Estimates from a network trained on simulations (not simulated directly).

[ML-r²SCAN+rVV10] non-crystalline HfO2-SrO-TiO2 (34 mol% SrO and 15 mol% TiO2, balance HfO2) (remark: a learned potential made the glass): elastic modulus (E) = 97 GPa
[ML-r2SCAN] stack with a mixed oxide of titanium (75%) and aluminum (25%) between amorphous SiO2 and amorphous HfO2 (remark: a learned potential made the glass; this method failed a lab check; the HfO2 is largely crystalline): V_th shift = 0.006 V
[ML-r2SCAN] WB2 deposited on 6H-SiC(0001): interfacial energy = 1.37 J m-2
[ML-r2SCAN] SrCdGe2O6 in P21/m: E_f = -2.05 eV/atom
[ML-r²SCAN+U] Mn3V4Ni6Sn3O24 in Pm: E_f = -1.90 eV/atom
[ML-r²SCAN on a learned potential's paths] ScTaC in Pmmn, C vacancy hopping, path: the easiest: migration barrier = 3.02 eV
[ML-r²SCAN+rVV10] two-layer Ti2Br5 (remark: this method failed a lab check): work of separation W_sep = 0.201 J m-2
[ML-r2SCAN] NbVO5 in P4: clamped-ion permittivity ε_∞ computed with the r2SCAN functional = 5.11